| crystal | symmetry | system | method | remark | result |
|---|---|---|---|---|---|
| Ni2AuIn | Fm-3m | (210) surface | an ML model of the study of adsorption in HSE06+D4 (starting from r2SCAN's structures) | - | adsorption energy of Cl by HSE06+D4 -1.39 eV |
| Zr₅Ir₃Au₇ | Cm, No. 8 | - | ML-r²SCAN | - | plasma frequency 2.91 eV |
| H27C14N7O3 | Ibam | (112) surface, from the bulk band edges | ML-r²SCAN | - | ionization energy 5.63 eV |
| PbZrO₃ (001) | Imma, No. 74 | from the bulk band edges | ML-HSE06 | - | ionization energy 5.50 eV |
| Zr | P6₃/mmc, No. 194 | dilute solid solution of cobalt | ML-r²SCAN | - | heat of solution from its element 1.00 eV |
| Cs₄CdSb₂ | P3̄, No. 147 | - | ML-r2SCAN+rVV10 | - | hole mass 2.14 m_e |
| Si₀.₅₈Sc₀.₄₂O₀.₉₅N₀.₅₆ glass | - | - | ML-r²SCAN | a learned potential made the glass | formation energy -2.48 eV/atom |
| Rb2Cs2SiO4 | P-1 | (111) surface | ML-r²SCAN | - | ionization energy 2.38 eV |
| BN(110) [F4̄3m] on top of LaCuO₂(011̄2) [R3̄m] | - | - | ML-r2SCAN+rVV10 | this method failed a lab check | work of separation 1.16 J/m² |
| Li₂TeSI₂ | Pm, No. 6 | - | ML-r2SCAN+rVV10 | - | predicted band gap 1.39 eV |
| GeBi₁₂Pb₂S₂₁ | Cmm2, No. 35 | - | ML-HSE06 | - | predicted band gap 1.23 eV |
| SiO₂/HfO₂ (amorphous, oxide dipole layer with Sn/Ga = 75/25) | - | - | ML-r²SCAN | a learned potential made the glass; this method failed a lab check; the HfO2 is largely crystalline | threshold shift 0.019 V |
| Li₂W₂O₇ (001) | C2, No. 5 | from the bulk band edges | ML-r²SCAN | - | ionization energy 8.03 eV |
| K₄Mg₃Si₂As₃P₃ | Pbcm, No. 57 | - | ML-r²SCAN | - | mean lattice thermal conductivity with one isotope of each element at 300 K by the Boltzmann equation in r2SCAN 1.71 W/(m K) |
| SiO₂/HfO₂ (amorphous, oxide dipole layer with La/Ti = 75/25) | - | - | ML-r²SCAN | a learned potential made the glass; this method failed a lab check; the HfO2 is largely crystalline | threshold shift -0.496 V |
| Zr₃AlN(001) [Cmcm] on top of GaPO₄(0001) [P3₁21] | - | - | ML-r2SCAN+rVV10 | this method failed a lab check | work of separation 3.04 J/m² |
| double-layer TaPd₂S₃ | - | - | ML-r2SCAN+rVV10 | this method failed a lab check | work of separation 0.384 J/m² |
| GaAs0.9375P0.0625/Al0.375Ga0.625P0.6875Sb0.3125 on GaAs(110) | - | - | ML-HSE06+SOC | this method failed a lab check | hole barrier from the first layer into the second -0.02 eV |
| Zn₂Fe₃AlO₈ | R3̄m, No. 166 | - | ML-r2SCAN+U | - | hole mass 2.47 m_e |
| ZnGe(SO4)3 | I-42d | interstitial O, in the growth that favours it most | ML-r2SCAN with HSE06 band edges | further charges may be stable | formation energy with Fermi level in mid gap 3.42 eV |
| Cd₂SnS₄ | Pnma, No. 62 | S on the Sn site | ML-r2SCAN with HSE06 band edges | further charges may be stable | transition level above valence band (0/-1) 1.68 eV |
| Ca₈AuCo₇O₂₄ | P1̄, No. 2 | - | ML-r2SCANh | - | formation energy -1.90 eV per atom |
| InP(100) covered by PtBi | - | - | ML-r2SCAN with HSE06 band edges | this method failed a lab check | electron barrier 0.44 eV |
| Rh₂Be (001) | I4/mmm, No. 139 | - | ML-RPBE | - | adsorption energy of H by RPBE -0.38 eV |